Estimates for ideal, clean interfaces

[ML-r2SCAN+rVV10] NaTmS2(10-14) [R-3m] covered by InTe(100) [Fm-3m] (remark: this method failed a lab check: work of separation): work per unit area to separate the interface into two free surfaces = 0.5 J/m²
[ML-r2SCAN+rVV10] LiGa(111) [Fd-3m] covered by Y5Ge3(0001) [P63/mcm]: work per unit area to separate the interface into two free surfaces = 1.7 J/m²
[ML-r2SCAN+rVV10] Al(001)/NaF(001) interface (remark: this method failed a lab check: a work of adhesion's change between two substrates): reversible work per unit area to separate the interface into two free surfaces = 0.3 J/m²
[ML-r2SCAN+rVV10] Fm-3m Rh2P(100) on Fm-3m Co(111): work per unit area to separate the interface into two free surfaces = 4 J/m²
[ML-r2SCAN+rVV10] P21/m Nb2Se3(10-1) on I-42d CuGaSe2(101) (remark: this method failed a lab check: work of separation): work per unit area to separate the interface into two free surfaces = 0.4 J/m²
[ML-r2SCAN+rVV10] SrTiO3(100) [Pm-3m] covered by Cu2CdGeTe4(001) [I-42m]: work per unit area to separate the interface into two free surfaces = 0.6 J/m²
[ML-r2SCAN+rVV10] NaI(100) [Fm-3m] covered by LuNbO4(110) [C2/c]: work per unit area to separate the interface into two free surfaces = 0.6 J/m²
[ML-r2SCAN+rVV10] Cu2WS4(001) [I-42m] covered by CrB4(101) [Pnnm] (remark: this method failed a lab check: work of separation): work per unit area to separate the interface into two free surfaces = 1.1 J/m²
[ML-r2SCAN+rVV10] Sr2NI(10-14) [R-3m] covered by Ag5SbS4(010) [Cmc21]: work per unit area to separate the interface into two free surfaces = 0.7 J/m²
[ML-r2SCAN+rVV10] AgLaOS(001) [P4/nmm] covered by K2SiF6(111) [Fm-3m]: work per unit area to separate the interface into two free surfaces = 0.4 J/m²
[ML-r2SCAN+rVV10] P21/c MoO2(010) on R-3m Sr3V2O8(0001) (remark: this method failed a lab check: work of separation): work per unit area to separate the interface into two free surfaces = 0.9 J/m²
[ML-r2SCAN+rVV10] BaSnF6(01-12) [R-3] covered by InI(010) [Cmcm]: work per unit area to separate the interface into two free surfaces = 0.3 J/m²
[ML-r2SCAN+rVV10] R32 Ni3S2(10-11) on I4/mmm Ba4As2O(001) (remark: this method failed a lab check: work of separation): work per unit area to separate the interface into two free surfaces = 0.9 J/m²
[ML-r2SCAN+rVV10] Ce(001)/HfSi2(101) interface (remark: this method has passed no lab check, and failed one on pairs that react): reversible work per unit area to separate the interface into two free surfaces = 2.9 J/m²
[ML-r2SCAN+rVV10] Pm-3m SmRh(111) on P63mc CdSe(0001)B (remark: this method failed a lab check: work of separation): work per unit area to separate the interface into two free surfaces = 2 J/m²
[ML-r2SCAN+rVV10] LaSn3(110) [Pm-3m] covered by Mo5Si3(110) [I4/mcm]: work per unit area to separate the interface into two free surfaces = 2.6 J/m²
[ML-r2SCAN+rVV10] Cu3Al(021) [Pmmn] covered by Ag(100) [Fm-3m]: work per unit area to separate the interface into two free surfaces = 2.2 J/m²
[ML-r2SCAN+rVV10] Ti2GaN(0001) [P63/mmc] covered by Sn(101) [I41/amd]: work per unit area to separate the interface into two free surfaces = 3.3 J/m²
[ML-r2SCAN+rVV10] Cu(100) [Fm-3m] covered by TmMg(110) [Pm-3m]: work per unit area to separate the interface into two free surfaces = 3 J/m²
[ML-r2SCAN+rVV10] LaCuO2(01-12) [R-3m] covered by Ag3Sn(100) [Pmmn] (remark: this method failed a lab check: work of separation): work per unit area to separate the interface into two free surfaces = 0.8 J/m²
[ML-r2SCAN+rVV10] Sr3BiN(100) [Pm-3m] covered by TaS3(10-1) [P21/m] (remark: this method failed a lab check: work of separation): work per unit area to separate the interface into two free surfaces = 1 J/m²
[ML-r2SCAN+rVV10] P3121 GeO2(10-10) on P3221 SiO2(10-10): work per unit area to separate the interface into two free surfaces = 4.7 J/m²
[ML-r2SCAN+rVV10] OsSb2(110) [Pnnm] covered by W(110) [Im-3m] (remark: this method failed a lab check: work of separation): work per unit area to separate the interface into two free surfaces = 2.7 J/m²
[ML-r2SCAN+rVV10] P6/mmm ThNi2(0001) on Pm-3m RuAl(111): work per unit area to separate the interface into two free surfaces = 5.9 J/m²